Rough figures, taken from calculations and perturbed at random

approximate HSE06 predicts that beryllium in place of one gallium atom paired with fluorine in place of one nitrogen atom in wurtzite GaN has a defect-pair binding energy for Be_Ga(-1) + F_N(+2) → Be_Ga–F_N(+1) of 1.64 eV.
approximate HSE06 predicts that one Zn atom in place of a host Si atom and an extra O atom between lattice sites on neighbouring sites in diamond cubic Si (Fd-3m) has a binding energy (positive if they attract) (Zn_Si(-2) + O_i(0) → Zn_Si–O_i(-2)) of -0.13 eV.
approximate HSE06 gives Y on Zr's site next to Y on Zr's site in monoclinic ZrO2 a binding energy (positive if they attract) (between neutral defects) of 1.01 eV.